ML estimates for known or invented materials (not calculations):

ML-r2SCAN+U gives Sr2S2O5Nb (P4/mmm) a plasma frequency ωp of 2.44 eV. ML-r²SCAN gives MgAg4 (C2/m) a plasma frequency ωp of 8.33 eV. ML-r²SCAN gives ErRhAl4Fe2 (P4/mmm) a plasma frequency ωp of 3.20 eV. ML-r²SCAN predicts that Be₃AlRu₂ (P6₃/mmc) has a plasma frequency ωp of 4.69 eV. ML-r²SCAN predicts that Ra₂La₁₅Ni₃Ge₈ (Pbam) has a plasma frequency ωp of 1.19 eV. ML-r²SCAN predicts that YTi₂Cr₂B₉ (P2₁2₁2) has a plasma frequency ωp of 1.43 eV. ML-r²SCAN predicts that V₃Cr₂Al₂ (P1) has a plasma frequency ωp of 1.77 eV. ML-r²SCAN gives CuAuAl₄ (P4/mmm) an unscreened plasma frequency ωp from the r²SCAN functional of 7.13 eV. ML-r²SCAN predicts that Ni4In2N (I4/mmm) has a plasma frequency ωp of 3.82 eV. ML-r²SCAN predicts that Ta3V3Sn2 (R32) has a plasma frequency ωp of 2.28 eV. ML-r2SCAN+rVV10 predicts that Ac₁₂Ga₃FeI₁₂ (P4mm) has a plasma frequency ωp of 1.18 eV. ML-r²SCAN gives Ti₄MoNi₃ (P4/mmm) a plasma frequency ωp of 3.78 eV. ML-r²SCAN predicts that Sc₅Al₅InAg₄ (Amm2) has a plasma frequency ωp of 2.98 eV. ML-r²SCAN predicts that Y₃Hf₄HgGeRh₃ (Cmm2) has a plasma frequency ωp of 2.48 eV. ML-r²SCAN predicts that Y2Bi2O7 (Fd-3m) has a plasma frequency ωp of 1.48 eV. ML-r²SCAN predicts that Au₆InSn (I4/mmm) has a plasma frequency ωp of 6.92 eV. ML-r²SCAN predicts that Cu2AsO4 (Fm-3m) has a plasma frequency ωp of 1.57 eV. ML-r²SCAN gives KMg₄Au₅ (P4/mmm) a plasma frequency ωp of 6.47 eV. ML-r²SCAN predicts that Ti₂Co₄Pd₃ (P-1) has a plasma frequency ωp of 3.19 eV. ML-r²SCAN gives BaIrGe₃ (I4mm) a plasma frequency ωp of 3.94 eV. ML-r²SCAN gives Y₃Mn₄Fe₂Co₆Si₁₂ (P-4m2) a plasma frequency ωp of 2.21 eV. ML-r²SCAN predicts that MgSn₃Au₂ (R32) has a plasma frequency ωp of 5.10 eV. ML-r²SCAN predicts that CrFe (Fd-3m) has a plasma frequency ωp of 3.48 eV. ML-r2SCAN+U predicts that Sr₂AlO₄ (I4/mmm) has a plasma frequency ωp of 1.69 eV. ML-r²SCAN predicts that Y₁₁Rh₄Zn₉ (Cmmm) has a plasma frequency ωp of 2.82 eV. ML-r²SCAN gives Eu₃In₅ (Cmcm) a plasma frequency ωp of 2.26 eV. ML-r²SCAN predicts that La₄Pd₄Au₃₃Se₁₁ (P-3) has a plasma frequency ωp of 2.40 eV. ML-r²SCAN predicts that SrCoO₃ (Pnma) has a plasma frequency ωp of 1.89 eV. ML-r²SCAN gives Y₆C₂Te₃W (C2/m) a plasma frequency ωp of 1.96 eV. ML-r²SCAN gives Y₂ZrSc₁₀Ti₂O₁₂ (P4) a plasma frequency ωp of 2.01 eV. ML-r²SCAN predicts that Ba₃Pd₈Au (R3m) has a plasma frequency ωp of 2.50 eV. ML-r²SCAN gives YSc₁₂Zr₅ (C2/m) a plasma frequency ωp of 2.01 eV.